Machine-learning estimates, not calculations

[ML-r2SCAN+rVV10] NiAs(10-10) (P63/mmc) on Au(111) (Fm-3m): work of separation = 1.7 J/m²
[ML-r2SCAN+rVV10] film of La(111) on Sn-terminated Zr2SnC(0001) (remark: this method has passed no lab check, and failed one on pairs that react): work of separation = 2.7 J/m²
[ML-r2SCAN+rVV10] CuGaS2(110) (I-42d) on LaYO3(100) (Pnma): work of separation = 1.1 J/m²
[ML-r2SCAN+rVV10] ZnGeP2(110) (I-42d) on Ga2Te5(101) (I4/m): work of separation = 1 J/m²